At the ML-DFT-r2SCAN level, Fe$_{4}$SiAs$_{2}$ (I4/mcm, tetragonal) shows an estimated band gap of 0.00 eV.
According to ML-DFT-r2SCAN, the Al$_{2}$O$_{3}$/Hf$_{3}$Y interface (remark: a learned potential made the glass) has a unrelaxed work of separation of 3.69 J/m².